Values estimated by a neural network for real and hypothetical materials.

1. Y3Rh2CuIn3 [P-62m]: ML-r²SCAN interband ε2 (3 eV) 13.4
2. Rb2LiVO4 [P21/c]: ML-HSE predicted least direct gap 5.71 eV
3. KAg(NO3)2 [C2/c]: ML-r²SCAN shifted to the HSE06 gap direct absorption at 589 nm 0.0 per μm
4. CoFeTe4 [P2/m]: ML-r²SCAN+rVV10 states at Fermi level 0.429 per eV per atom